Estimates, from a fitted model

Table. ML-estimated formation enthalpy [eV atom⁻¹].
NbP2O (C2/m) | -1.31
Sm26Os8Sn9 | -0.57
Fe3IrN3 | -0.11
As2Pd2O7 | -1.08
NaIr | 0.09
Mg2Mn11 | -0.02
CaTi3 | 0.05
GeMg4O6 | -2.85
RbHo2PSe2S4 | -1.54
Na12MgSeO10 | -1.72
TeSe2 | -0.03
Ag2P4Hg7Br6 | -0.36
lanthanum monoxide | -3.13
Eu4Mg10Si6Ag13 | -0.32
HfK3Re3O14 | -2.16
CuPO5H3 | -1.55
Ba2PHO5 | -2.86
Ti4ZrAl4 | -0.42
AgIF2 | -1.01
Gd5Rh3 (P4/ncc) | -0.65
potassium gallium sulfate | -1.88
P2C2 (Immm, orthorhombic) | 0.13
Sr0.8Ca0.2B2F8 (Pbca, orthorhombic) | -3.45
Li3ScF6 | -3.63